Surrogate-model predictions

According to estimated HSE06, F on O's site next to interstitial Na in monoclinic HfO2 has a binding energy of the pair in charge state -2 of 0.63 eV.